Machine-learning estimates for possibly hypothetical materials (not first-principles results):

With ML-r²SCAN+rVV10, we obtain for GeNbS4 (2L) (remark: this method failed a lab check) a work of separation W_sep of 0.31 J/m^2.